Machine-learning estimates, not calculations

Calculations on interstitial silver (Ag_i) diffusion in θ-Al2O3 (charge state 0) with ML-predicted HSE06 yield a migration barrier of 0.18 eV. With ML-estimated r²SCAN, we obtain for interstitial argon (Ar_i) diffusion in bixbyite Y2O3 (charge state 0) a migration barrier of 1.38 eV. Calculations on interstitial carbon (C_i) diffusion in zinc-blende GaSb (charge state +2) with ML-estimated r²SCAN yield a migration barrier of 0.66 eV. With ML-HSE06, we obtain for interstitial rhenium (Re_i) diffusion in α-quartz SiO2 (charge state +1) a migration barrier of 1.44 eV. With surrogate r²SCAN, we obtain for silicon-vacancy-assisted migration of silicon-site zirconium in diamond-cubic Si (charge state 0) a migration barrier of 2.19 eV. Calculations on interstitial carbon (C_i) diffusion in zinc-blende AlAs (charge state +2) with ML-HSE06 yield a migration barrier of 1.17 eV. With ML-predicted HSE06, we obtain for silicon-vacancy-assisted migration of silicon-site tin in 4H-SiC (charge state +1) a migration barrier of 5.78 eV. Calculations on interstitial ruthenium (Ru_i) diffusion in wurtzite GaN (charge state +3) with ML-estimated r²SCAN yield a migration barrier of 2.02 eV.